Machine-learning estimates, not calculations

Formula & Space group & Case & Method & Migration barrier [eV] \\
\hline
α-quartz silicon(IV) oxide & P3221 & diffusion of interstitial Re, +1 charge state & ML-predicted r2SCAN meta-GGA & 1.44 \\
WSe2 & P63/mmc & B migration by the interstitial mechanism, bulk 2H, charge +1 & estimated r2SCAN meta-GGA & 1.11 \\
cuprite red copper oxide & Pn-3m & diffusion of interstitial N, -1 charge state & ML-estimated r2SCAN meta-GGA & 0.95 \\
Ag (metallic silver) & - & V(Ag)-mediated Mo(Ag) diffusion & ML-estimated r2SCAN meta-GGA & 0.71 \\
GaSb (gallium(III) antimonide) & - & diffusion of interstitial B, -1 charge state & ML-predicted HSE06 hybrid DFT & 0.73 \\
Y3Al5O12 & Ia-3d & Pd migration by the interstitial mechanism, garnet, charge +2 & ML-r2SCAN meta-GGA & 0.96 \\
hexagonal lanthanum sesquioxide & P-3m1 & V(O)-mediated Cl(O) diffusion, +1 charge state & ML-estimated r2SCAN meta-GGA & 2.5 \\
Sc2O3 & Ia-3 & S migration by the interstitial mechanism, bixbyite, charge 0 & surrogate r2SCAN meta-GGA & 1.37 \\
rutile titanium(IV) oxide & P42/mnm & V(O)-mediated Br(O) diffusion, +3 charge state & ML-predicted r2SCAN meta-GGA & 1.78 \\
orthorhombic disilicon dinitride oxide & Cmc21 & diffusion of interstitial Re, +1 charge state & ML-predicted r2SCAN meta-GGA & 0.96 \\
C54 titanium disilicide & Fddd & V(Si)-mediated N(Si) diffusion & ML-predicted r2SCAN meta-GGA & 1.1 \\
SiC & P63mc & Mo migration by the interstitial mechanism, 4H, charge +3 & ML-r2SCAN meta-GGA & 2.85 \\
ZnTe (zinc telluride) & - & V(Zn)-mediated Ti(Zn) diffusion, neutral & surrogate r2SCAN meta-GGA & 1.4 \\
GaP & F-43m & La migration by the interstitial mechanism, zinc-blende, charge +3 & ML-estimated r2SCAN meta-GGA & 1.48 \\
fluorite-type calcium difluoride & Fm-3m & diffusion of interstitial S, -2 charge state & estimated HSE06 hybrid DFT & 1.1 \\
Al2O3 & R-3c & Te migration by the vacancy mechanism, corundum, on O's site, paired with a vacancy of O, charge +2 & estimated HSE06 hybrid DFT & 3.24 \\
rock-salt tantalum(IV) carbide & Fm-3m & V(C)-mediated Cu(C) diffusion & ML-estimated r2SCAN meta-GGA & 3.78 \\
ZnO (zinc monoxide) & - & diffusion of interstitial S, -2 charge state & estimated HSE06 hybrid DFT & 1.09 \\
tetragonal zirconium(IV) oxide & P42/nmc & V(O)-mediated I(O) diffusion, +3 charge state & ML-predicted r2SCAN meta-GGA & 2.06 \\
Ge & Fd-3m & Ta migration by the vacancy mechanism, diamond-cubic, on Ge's site, paired with a vacancy of Ge, charge -1 & ML-estimated r2SCAN meta-GGA & 1.59 \\
AlAs (aluminium arsenide) & - & diffusion of interstitial Be, +2 charge state & estimated r2SCAN meta-GGA & 0.49 \\
monoclinic hafnium(IV) oxide & P21/c & V(Hf)-mediated P(Hf) diffusion, -3 charge state & ML-predicted r2SCAN meta-GGA & 4.94 \\
zinc-blende boron nitride & F-43m & diffusion of interstitial Co, neutral & ML-estimated r2SCAN meta-GGA & 0.81 \\
SnO2 & P42/mnm & Br migration by the interstitial mechanism, rutile, charge +1 & estimated HSE06 hybrid DFT & 0.53 \\